Rough figures, taken from calculations and perturbed at random

monoclinic ZrO2, single Mg atom replacing Zr directly beside Ti on the Zr sublattice; approximate HSE06 (remark: the host may rearrange around Mg_Zr–Ti_Zr(+2); the host may rearrange around Mg_Zr–Ti_Zr(+1)); ε(+2/+1) referenced to the valence band edge: 0.46 eV